## R-3 Ba2BiSbO6(10-11) on Pnma BiCuS2(100)
ML-r²SCAN+rVV10 with HSE06 band edges results
band offset VBM(Ba$_2$BiSbO$_6$) − VBM(BiCuS$_2$): -0.5 eV